At the ML-r2SCAN meta-GGA level, a neutral Pd vacancy (V_Pd) in Cu6 Pd1 Pt2 (R-3m) (Pd-rich) shows a formation energy E_f of 1.44 eV.
At the ML-r2SCAN+rVV10 level, the Al(100)/ML HfS2 junction shows a work of separation without relaxation of 0.39 J/m2.
At the ML-r2SCAN meta-GGA level, amorphous Si91Zr9 oxynitride with 20% N (remark: a learned potential made the glass) shows a static relative permittivity εr of 5.48.
At the ML-HSE06 with spin–orbit coupling level, the interface of Al0.5Ga0.5As0.625P0.375 with AlAs, coherently strained to (001)-oriented GaAs (remark: this method failed a lab check) shows a VBM of Al0.5Ga0.5As0.625P0.375 relative to AlAs of 0.18 eV.